Estimates, from a fitted model

# ML-estimated isotropic shear modulus [GPa]; ML-estimated formation enthalpy [eV/atom]; ML-estimated average atomic volume [Å³]
Zr0.35Co2.65: 68, -0.16, 12.42
Mg1.8Zn0.2Si0.79Sn0.2Sb0.01: 43.1, -0.23, 21.7
Ir₅Cu: 162, 0.03, 13.84
K3BaZn3SnF13: 21.2, -2.93, 14.91
ordered SrMg₁.₅Cd₀.₅: 17.2, -0.15, 30.6
Fe₂.₈₇₅In₀.₀₅Ca₀.₀₈₁Mg₀.₀₆₉Al₁.₉Te₃O₁₂ (Ia-3d): 52, -1.89, 12.19
Fe₀.₉₉Pd₀.₀₁: 78, 0.01, 11.86
Sb₁.₅As₀.₅: 24.1, -0.03, 27.9
FeGeS₃: 23.6, -0.53, 19.50
ZnFe₃ (Fm-3m): 56, 0.00, 12.49
ZrAg₂F₆: 13.8, -2.73, 13.67
LaAl0.4Ni4.6: 58, -0.31, 14.57
Cr0.15V2.83O4: 78, -2.51, 10.00
VSi₁.₂Ni₀.₈: 102, -0.57, 12.57
Ba₀.₉₂Ni₄Sb₉.₃₄Sn₂.₆₆: 41.9, -0.31, 23.5
SiO₁.₉₈Se₀.₀₂: 43.0, -3.13, 13.23
NdFePS: 52, -1.44, 18.67
Zn₆Ge₅Cu₂O₁₈: 41.5, -1.78, 12.16
TlNb₃C: 82, -0.31, 15.98
BaGaAg2Te4: 14.4, -0.70, 31.1
Rb2PdO2 (Immm): 28.5, -1.22, 18.27
Ti₂AlC₀.₂N₀.₈: 118, -1.12, 13.11
Te₀.₀₅Ti₀.₉₅O₂: 87, -3.17, 10.98
NaVMo: 27.7, 0.16, 19.43
O5PbS: 27.2, -1.25, 13.54
Nd₀.₉Gd₀.₁Sc₀.₉Sb: 37.7, -1.04, 26.9
Pr₀.₀₆Er₀.₉₄: 27.0, -0.08, 30.7
Ca₀.₅₄La₀.₄₆B₆: 149, -0.45, 9.77
B0.4As1.6O3: 17.0, -1.58, 14.43
KPH₂FeO₅: 27.4, -1.94, 11.39
SeF₄: 7.0, -1.68, 15.68
NbSiV: 117, -0.65, 14.68